Machine-learning estimates, not calculations

With ML-r²SCAN+rVV10, we obtain for tetragonal YSi2(103) on an orthorhombic ScSi(010) substrate a separation work of 1.8 J/m2. With ML-r²SCAN+rVV10, we obtain for CoAl(110) on Mo5Si3(101) (W5Si3 structure) (remark: this method has passed no lab check, and failed one on pairs that react) an ideal work of separation (W_sep) of 4 J/m2. With ML-r²SCAN+rVV10, we obtain for cubic Mo3Si(110) on a CsCl-type YAg(110) substrate a separation work of 3.2 J/m2. Calculations on rhombohedral PdCoO2(0001) on a L12-ordered CuAu3(100) substrate with ML-r²SCAN+rVV10 yield a separation work of 3.9 J/m2. Calculations on rhombohedral LiCoO2(10-14) on a cubic SrO(100) substrate with ML-r²SCAN+rVV10 yield a separation work of 0.9 J/m2. Calculations on hexagonal TiB2(10-11) on an orthorhombic ThSe2(101) substrate with ML-r²SCAN+rVV10 (remark: this method failed a lab check: work of separation) yield a separation work of 1.3 J/m2. Calculations on body-centered cubic V(110) on a tetragonal CoPt(100) substrate with ML-r²SCAN+rVV10 yield a separation work of 5.3 J/m2. With ML-r²SCAN+rVV10, we obtain for tetragonal Pd4S(001) on a rhombohedral Bi2Te2Se(0001) substrate (remark: this method failed a lab check: work of separation) a separation work of 1.5 J/m2. Calculations on R-3m CuAlO2(01-12) on Fddd SrN6(011) with ML-r²SCAN+rVV10 yield a separation work of 0.7 J/m2. With ML-r²SCAN+rVV10, we obtain for the Tl(0001)/InTaO4(−111) interface (remark: this method failed a lab check: a work of adhesion's change between two substrates) an ideal work of separation (W_sep) of 0.6 J/m2. With ML-r²SCAN+rVV10, we obtain for orthorhombic TlAgTe(101) on an orthorhombic Cu2ZnSiS4(110) substrate a separation work of 0.4 J/m2. With ML-r²SCAN+rVV10, we obtain for tetragonal ZnGa2Te4(100) on a rhombohedral BaTiO3(11-20) substrate a separation work of 0.2 J/m2.